SrRh<sub>2</sub>B<sub>2</sub> in I4/mmm by ML-r²SCAN → average linear thermal expansivity at room temperature 9 ppm/°C
Y12GeO20 in P-1 by ML-r²SCAN → average linear thermal expansivity at room temperature 8 ppm/°C
Sr3Ga3SbSi2O14 in P321 by ML-r²SCAN → average linear thermal expansivity at room temperature 7 ppm/°C
ScMgB4 in P6/mmm by ML-r²SCAN → average linear thermal expansivity at room temperature 8 ppm/°C
YO in P-62m by ML-r2SCAN+U → average linear thermal expansivity at room temperature 8 ppm/°C
PbSc<sub>2</sub>Te<sub>4</sub> in Pnma by ML-r2SCAN, quasi-harmonic to first order → direction-averaged linear expansion coefficient α<sub>L</sub>(300 K) computed with the r2SCAN functional 16 ppm/°C
Y<sub>2</sub>AgCuO<sub>4</sub> in P-4m2 by ML-r2SCAN, quasi-harmonic to first order → direction-averaged linear expansion coefficient α<sub>L</sub>(300 K) computed with the r2SCAN functional 4 ppm/°C
MgSnAs<sub>2</sub> in I-42d by ML-r2SCAN+rVV10 → average linear thermal expansivity at room temperature 5 ppm/°C
BaCuSn3 in I4mm by ML-r2SCAN+rVV10, quasi-harmonic to first order → direction-averaged linear expansion coefficient α<sub>L</sub>(300 K) computed with the r2SCAN functional 16 ppm/°C
MgAlZn<sub>3</sub>AsPd in P4mm by ML-r²SCAN → average linear thermal expansivity at room temperature 18 ppm/°C
ZrTa<sub>2</sub>Cr<sub>5</sub>Mo<sub>10</sub>W<sub>12</sub> in P4mm by ML-r2SCAN, quasi-harmonic to first order → direction-averaged linear expansion coefficient α<sub>L</sub>(300 K) computed with the r2SCAN functional 5 ppm/°C
Sc2MgAl9 in P4/mmm by ML-r²SCAN → average linear thermal expansivity at room temperature 15 ppm/°C
Nb12NiPbSi4C6 in P-6 by ML-r2SCAN, quasi-harmonic to first order → direction-averaged linear expansion coefficient α<sub>L</sub>(300 K) computed with the r2SCAN functional 7 ppm/°C
MgN<sub>3</sub> in I4/mcm by ML-r2SCAN, quasi-harmonic to first order → direction-averaged linear expansion coefficient α<sub>L</sub>(300 K) computed with the r2SCAN functional 25 ppm/°C
PGe<sub>2</sub> in P6<sub>2</sub>22 by ML-r²SCAN → average linear thermal expansivity at room temperature 10 ppm/°C
Ba<sub>4</sub>Nd<sub>6</sub>B<sub>4</sub>O<sub>19</sub> in C2/m by ML-r²SCAN → average linear thermal expansivity at room temperature 11 ppm/°C
CoNiCuW<sub>2</sub> in Pmma by ML-r2SCAN, quasi-harmonic to first order → direction-averaged linear expansion coefficient α<sub>L</sub>(300 K) computed with the r2SCAN functional 8 ppm/°C
CaAu<sub>2</sub>O<sub>4</sub> in I4<sub>1</sub>/a by ML-r²SCAN → average linear thermal expansivity at room temperature 9 ppm/°C
TiAuIn in F-43m by ML-r²SCAN → average linear thermal expansivity at room temperature 9 ppm/°C
Cd2AlS3 in Cc by ML-r2SCAN, quasi-harmonic to first order → direction-averaged linear expansion coefficient α<sub>L</sub>(300 K) computed with the r2SCAN functional 7 ppm/°C
BaPdSe<sub>2</sub>S<sub>2</sub> in R-3m by ML-r2SCAN+rVV10 → average linear thermal expansivity at room temperature 11 ppm/°C
MnGeO<sub>4</sub> in P2/c by ML-r2SCAN, quasi-harmonic to first order → direction-averaged linear expansion coefficient α<sub>L</sub>(300 K) computed with the r2SCAN functional 5 ppm/°C
BaMgAg in P-62m by ML-r2SCAN, quasi-harmonic to first order → direction-averaged linear expansion coefficient α<sub>L</sub>(300 K) computed with the r2SCAN functional 21 ppm/°C
CaAl<sub>2</sub>Si<sub>2</sub> in P-3m1 by ML-r²SCAN → average linear thermal expansivity at room temperature 11 ppm/°C